{"formula": "monolayer PtSe2 on NbSe2", "xc": "ML-r2SCAN+rVV10", "unrelaxed work of separation [J/m²]": 0.31}
{"formula": "CrCu63", "sg": "Fm-3m", "xc": "ML-r²SCAN", "formation energy [eV per atom]": 0.03}
{"formula": "amorphous Hf0.96Al0.04O0.523N0.971", "xc": "ML-r2SCAN+rVV10", "remark": "a learned potential made the glass", "Young's modulus [GPa]": 170}
{"formula": "Sn", "sg": "I41/amd", "case": "dilute Nb solute", "xc": "ML-r²SCAN", "heat of solution from its element [eV]": 1.62}